Hf (10-10) [P6_3/mmc] grown on LiCl (100) [Fm-3m] / ML-r²SCAN+rVV10 (remark: this method failed a lab check) / work of separation: 0.66 J/m²
RuP2 (101) [Pnnm] grown on ScAuSn (110) [F-43m] / ML-r²SCAN+rVV10 (remark: this method failed a lab check) / work of separation: 2.60 J/m²
Ta3AlC2 (0001) [P6_3/mmc] grown on Hf2S (0001) [P6_3/mmc] / ML-r²SCAN+rVV10 (remark: this method failed a lab check) / work of separation: 4.78 J/m²
Ru (0001) [P6_3/mmc] grown on ZnGa2O4 (100) [Fd-3m] / ML-r²SCAN+rVV10 (remark: this method failed a lab check) / work of separation: 2.17 J/m²
SrS (100) [Fm-3m] grown on Au (100) [Fm-3m], lattice match 2 / ML-r²SCAN+rVV10 (remark: this method failed a lab check) / work of separation: 1.01 J/m²
ZrOS (100) [P2_13] grown on NbN (10-10) [P-6m2], lattice match 4 / ML-r²SCAN+rVV10 (remark: this method failed a lab check) / work of separation: 1.64 J/m²
SrPd2 (110) [Fd-3m] grown on K2Te (111) [Fm-3m] / ML-r²SCAN+rVV10 (remark: this method failed a lab check) / work of separation: 0.81 J/m²
Pbcn W2C(101) on Pmn21 Cu2ZnSiS4(010) / ML-r²SCAN+rVV10 (remark: this method failed a lab check) / work of separation: 2.08 J/m²
NaCl (100) [Fm-3m] grown on Nb3Sn (100) [Pm-3n] / ML-r²SCAN+rVV10 (remark: this method failed a lab check) / work of separation: 0.64 J/m²
Im-3m Nb(110) on I4/mcm KN3(001) / ML-r²SCAN+rVV10 (remark: this method failed a lab check) / work of separation: 2.80 J/m²
ZrRh3 (110) [Pm-3m] grown on PbTiO3 (100) [Pm-3m] / ML-r²SCAN+rVV10 (remark: this method failed a lab check) / work of separation: 2.56 J/m²
AgIn5Se8 (001) [P-42m] grown on WC (10-11) [P-6m2], lattice match 4 / ML-r²SCAN+rVV10 (remark: this method failed a lab check) / work of separation: 2.34 J/m²
Cmcm Fe3Al2Si4(001) on P-4m2 InGaP2(112) [zincblende (110)], fit 3 / ML-r²SCAN+rVV10 (remark: this method failed a lab check) / work of separation: 2.10 J/m²
Im-3m Li(110) on I41md TaAs(001) / ML-r²SCAN+rVV10 (remark: this method failed a lab check) / work of separation: 2.64 J/m²
Sr2Ge (100) [Pnma] grown on SrZrO3 (100) [Pm-3m] / ML-r²SCAN+rVV10 (remark: this method failed a lab check) / work of separation: 1.60 J/m²
HgCdO2 (100) [C2/m] grown on Al4SiC4 (10-10) [P6_3mc] / ML-r²SCAN+rVV10 (remark: this method failed a lab check) / work of separation: 2.41 J/m²